A fitted model's guesses for real and hypothetical materials (not first-principles results).

With ML-HSE06+D3, we obtain for LuAgTe2 (#156) a formation enthalpy of -0.97 eV atom⁻¹.
With ML-r²SCAN, we obtain for NbNiIr2Pd2Pt2 (Pmmn) a formation enthalpy of -0.30 eV atom⁻¹.
With ML-HSE, we obtain for Be3AlAsSe3 (#26) a formation enthalpy of -0.84 eV atom⁻¹.
With ML-r²SCAN, we obtain for Sr3ZrMn3Ge4Au7 (#160) a formation enthalpy of -0.54 eV atom⁻¹.